Machine-learning estimates, not calculations

- LaBr3(10-10)/RbHoSe2(10-14) junction: ML-r²SCAN+rVV10 W_sep 0.37 J/m²
- LaRu2(100)/SrSb2O6(10-12) junction: ML-r²SCAN+rVV10 (remark: this method failed a lab check: work of separation) W_sep 2.92 J/m²
- K(100)/TiAlN2(001) [rock salt (100)] junction: ML-r²SCAN+rVV10 W_sep 0.39 J/m²
- Nb3B4(001)/Sm2O2S(01-11) junction: ML-r²SCAN+rVV10 (remark: this method failed a lab check: work of separation) W_sep 2.14 J/m²
- Fm-3m Rh(111) on R-3m Bi2Se3(0001): ML-r²SCAN+rVV10 (remark: this method failed a lab check: work of separation) W_sep 1.49 J/m²
- TmNiSb(110)/TaON(100) junction: ML-r²SCAN+rVV10 W_sep 1.53 J/m²
- MgS(100)/Y2Si2O7(110) junction: ML-r²SCAN+rVV10 W_sep 0.79 J/m²
- V2B3(010)/Ti3Al(0001) junction: ML-r²SCAN+rVV10 W_sep 4.79 J/m²